Estimated by a model fitted to DFT

Pm-3m NbIr3(100) on P4/mmm CoPt(100) / ML-estimated r2SCAN+rVV10 / work of separation 5.5 J/m²
InGaAs₂ (112) [zincblende (110)] covered by BiInO₃ (010) / ML-estimated r2SCAN+rVV10 / work of separation 1.3 J/m²